Rough figures, taken from calculations and perturbed at random.

In this work, the barrier height for electrons going from AgInTe₂ to As₂Te₃ for C2/m As2Te3(001) on I-42d AgInTe2(110) at the approximate r²SCAN+rVV10 with HSE06 band edges level is about -0.2 eV.
The entry for interstitial chlorine diffusion in rhombohedral LiTaO₃ (R3c, charge state -1) (remark: In r2SCAN another form that isn't compact lies up to 0.3 eV below the one that the barrier counts from) records the approximate HSE06 hybrid DFT 3D migration energy barrier E_m as 0.58 eV.
For interstitial cobalt diffusion in tetragonal SrTiO₃ (I4/mcm, charge state +3, unpaired electrons: 2) (remark: If the spin changes on the way, to 4 unpaired electrons, the barrier in HSE06 could be as low as 1.76 eV), the 3D migration energy barrier E_m at the approximate HSE06 hybrid DFT level of theory is about 1.39 eV.
Turning to Cl as an interstitial at the interface of InAs on GaSb(001) (1.33×10¹⁴ per cm²), the approximate HSE06 hybrid DFT shift in band alignment of InAs with respect to GaSb amounts to 0.2 eV.
According to approximate r2SCAN meta-GGA, the energy required to form a vacancy for Zn migration by the vacancy mechanism in Mo (Im-3m, bcc, on Mo's site, paired with a vacancy of Mo) equals about 3.3 eV.
At the approximate HSE06 hybrid DFT level, the migration energy barrier E_m parallel to the (0 0 1) plane for interstitial copper diffusion in rhombohedral LiTaO₃ (R3c, charge state +2, unpaired electrons: 1) is 0.97 eV.
Method: approximate r2SCAN meta-GGA; property: E_bind for Be(Ga)¹⁻ + Hf(Ga)¹⁺ ⇌ (Be(Ga)-Hf(Ga))⁰ (energy released on pairing); structure: Be on Ga's site next to Hf on Ga's site in beta-Ga2O3 (C2/m); value: about 0.55 eV.
In the case of a beryllium-for-gallium substitution neighboring an iron-for-gallium substitution in wurtzite GaN, the (1+/0) thermodynamic transition level above the valence band edge from approximate r2SCAN meta-GGA is 0.4 eV.
If you need the energy required to form a vacancy for vacancy-assisted diffusion of substitutional copper on gold sites in fcc Au (Fm3̄m), approximate r2SCAN meta-GGA gives 0.24 eV.
With the approximate r2SCAN meta-GGA functional, the ΔE_seg (deepest site) for Sc in Mo at 500 K works out to -0.72 eV.
Turning to Pa-3 MgTe2(100) on Pnma SrIn2O4(001), the approximate r²SCAN+rVV10 with HSE06 band edges barrier height for holes going from MgTe₂ to SrIn₂O₄ amounts to 2.60 eV.
Turning to ZrNCl on phosphorene, the approximate r²SCAN+rVV10 with HSE06 band edges barrier height for electrons going from phosphorene to ZrNCl amounts to -0.21 eV.
The barrier height for electrons going from BaZrN₂ to BaF₂ for a BaF₂(110) [Fm3̄m]/BaZrN₂(001) [P4/nmm] heterostructure, according to approximate r²SCAN+rVV10 with HSE06 band edges, is 1.57 eV.
The approximate r²SCAN+rVV10 number for the interfacial work of separation of an YScO₃(100) [Pnma]/ScPtSb(110) [F4̄3m] junction is 1.06 J/m².
The value we adopt for the approximate r²SCAN+rVV10 with HSE06 band edges barrier height for holes going from Mo₀.₂₅W₀.₇₅Se₂ to GaSe of GaSe on Mo0.25W0.75Se2 (remark: this method failed a lab check: barrier for holes) is 0.91 eV.
